Estimates for ideal, clean interfaces

## Fm-3m LaTe(100) on P4/nmm BaHI(001)
surrogate r²SCAN+rVV10 results
remark: this method failed a lab check: work of separation
W$_{sep}$: 0.6 J/m2

## P6/mmm VB2(10-11) on P-3m1 MgI2(01-11)
surrogate r²SCAN+rVV10 results
remark: this method failed a lab check: work of separation
W$_{sep}$: 0.5 J/m2

## V$_{5}$Si$_{3}$ (100) [I4/mcm] on Ca$_{2}$Ge (100) [Pnma]
surrogate r²SCAN+rVV10 results
remark: this method failed a lab check: work of separation
W$_{sep}$: 2.1 J/m2

## PrMg (100) [Pm$\bar{3}$m] on Bi$_{2}$In$_{4}$S$_{9}$ (100) [P2$_{1}$/m]
surrogate r²SCAN+rVV10 results
remark: this method failed a lab check: work of separation
W$_{sep}$: 2.4 J/m2

## Sc (0001)/α-cristobalite-structured SiO$_{2}$ (001)
surrogate r²SCAN+rVV10 results
remark: this method failed a lab check: a work of adhesion's change between two substrates
W$_{sep}$: 3.2 J/m2

## NdCd (110) [Pm$\bar{3}$m] on GdScO$_{3}$ (100) [Pnma]
surrogate r²SCAN+rVV10 results
remark: this method failed a lab check: work of separation
W$_{sep}$: 1.8 J/m2

## HgIn (01$\bar{1}$2) [R$\bar{3}$m] on Ta$_{2}$N (10$\bar{1}$0) [P$\bar{3}$1m]
surrogate r²SCAN+rVV10 results
W$_{sep}$: 2.2 J/m2

## P63/mmc Be(10-11) on Pm-3m ScAl3(110)
surrogate r²SCAN+rVV10 results
W$_{sep}$: 2.7 J/m2

## Au (111) [Fm$\bar{3}$m] on Rh (111) [Fm$\bar{3}$m]
surrogate r²SCAN+rVV10 results
W$_{sep}$: 3.1 J/m2

## Ni (100) [Fm$\bar{3}$m] on AgAlO$_{2}$ (11$\bar{2}$0) [P6$_{3}$/mmc]
surrogate r²SCAN+rVV10 results
remark: this method failed a lab check: work of separation
W$_{sep}$: 1.7 J/m2

## Cmcm CrB(010) on Cmc21 Al4CO4(010)
surrogate r²SCAN+rVV10 results
remark: this method failed a lab check: work of separation
W$_{sep}$: 1.5 J/m2

## P6/mmm TiB2(10-12) on P42/mnm SnO2(100)
surrogate r²SCAN+rVV10 results
remark: this method failed a lab check: work of separation
W$_{sep}$: 3.1 J/m2